# A fitted model's guesses for real and hypothetical materials (not calculations)

Calculations on an amorphous Zr<sub>0.7</sub>Si<sub>0.3</sub>O<sub>2</sub> gate dielectric on 1L MoS<sub>2</sub> with ML-r2SCAN with hybrid band edges (remark: a learned potential made the glass; this method failed a lab check) yield a ΔE<sub>c</sub> (insulator relative to the semiconductor) of 2.0 eV.

With ML-r2SCAN with hybrid band edges, we obtain for an amorphous SnO<sub>2</sub> gate dielectric on SiGe<sub>3</sub> (remark: a learned potential made the glass; this method failed a lab check) a ΔE<sub>c</sub> (insulator relative to the semiconductor) of -1.1 eV.

Calculations on an amorphous Si<sub>0.5</sub>Ti<sub>0.5</sub>O<sub>1.71</sub>N<sub>0.19</sub> gate dielectric on 4H-SiC with ML-r2SCAN with hybrid band edges (remark: a learned potential made the glass; this method failed a lab check) yield a ΔE<sub>c</sub> (insulator relative to the semiconductor) of 0.5 eV.

Calculations on an amorphous LaN gate dielectric on GaN with ML-r2SCAN with hybrid band edges (remark: a learned potential made the glass; this method failed a lab check) yield a ΔE<sub>c</sub> (insulator relative to the semiconductor) of 0.1 eV.

With ML-r2SCAN with hybrid band edges, we obtain for an amorphous Ga<sub>2</sub>Ba<sub>2</sub>O<sub>5</sub> gate dielectric on 1L WSe<sub>2</sub> (remark: a learned potential made the glass; this method failed a lab check) a ΔE<sub>c</sub> (insulator relative to the semiconductor) of 2.1 eV.

Calculations on amorphous Mg0.6Lu0.4O1.03N0.11 on 4H-SiC with ML-r2SCAN with hybrid band edges (remark: a learned potential made the glass; this method failed a lab check) yield a ΔE<sub>c</sub> (insulator relative to the semiconductor) of -0.2 eV.

With ML-r2SCAN with hybrid band edges, we obtain for amorphous Mg0.8Zr0.2O1.2 on Si (remark: a learned potential made the glass; this method failed a lab check) a ΔE<sub>c</sub> (insulator relative to the semiconductor) of 1.6 eV.

Calculations on an amorphous Si<sub>0.7</sub>Tb<sub>0.3</sub>O<sub>1.85</sub> gate dielectric on InGaAs<sub>2</sub> with ML-r2SCAN with hybrid band edges (remark: a learned potential made the glass; this method failed a lab check; 4f levels left out) yield a ΔE<sub>c</sub> (insulator relative to the semiconductor) of 4.0 eV.

Calculations on amorphous Lu0.7Dy0.3O0.91N0.39 on 4H-SiC with ML-r2SCAN with hybrid band edges (remark: a learned potential made the glass; this method failed a lab check; 4f levels left out) yield a ΔE<sub>c</sub> (insulator relative to the semiconductor) of -0.3 eV.

With ML-r2SCAN with hybrid band edges, we obtain for an amorphous Ta<sub>0.9</sub>Ga<sub>0.1</sub>O<sub>2.4</sub> gate dielectric on Ga<sub>2</sub>AsP (remark: a learned potential made the glass; this method failed a lab check) a ΔE<sub>c</sub> (insulator relative to the semiconductor) of 0.7 eV.

With ML-r2SCAN with hybrid band edges, we obtain for an amorphous Si<sub>0.8</sub>Zr<sub>0.2</sub>O<sub>2</sub> gate dielectric on 4H-SiC (remark: a learned potential made the glass; this method failed a lab check) a ΔE<sub>c</sub> (insulator relative to the semiconductor) of 2.4 eV.

Calculations on an amorphous Sm<sub>0.6</sub>Ta<sub>0.4</sub>O<sub>1.9</sub> gate dielectric on 1L MoS<sub>2</sub> with ML-r2SCAN with hybrid band edges (remark: a learned potential made the glass; this method failed a lab check; 4f levels left out) yield a ΔE<sub>c</sub> (insulator relative to the semiconductor) of 2.7 eV.

With ML-r2SCAN with hybrid band edges, we obtain for amorphous Ti0.9P0.1O1.76N0.2 on GaN (remark: a learned potential made the glass; this method failed a lab check) a ΔE<sub>c</sub> (insulator relative to the semiconductor) of 0.6 eV.

Calculations on an amorphous Sc<sub>0.9</sub>Ga<sub>0.1</sub>O<sub>1.5</sub> gate dielectric on GaN with ML-r2SCAN with hybrid band edges (remark: a learned potential made the glass; this method failed a lab check) yield a ΔE<sub>c</sub> (insulator relative to the semiconductor) of 1.7 eV.

With ML-r2SCAN with hybrid band edges, we obtain for an amorphous Nd<sub>2</sub>Ti<sub>2</sub>O<sub>7</sub> gate dielectric on 4H-SiC (remark: a learned potential made the glass; this method failed a lab check; 4f levels left out) a ΔE<sub>c</sub> (insulator relative to the semiconductor) of -0.1 eV.

With ML-r2SCAN with hybrid band edges, we obtain for amorphous Hf0.6Sc0.4O1.8 on InGaAs2 (remark: a learned potential made the glass; this method failed a lab check) a ΔE<sub>c</sub> (insulator relative to the semiconductor) of 2.9 eV.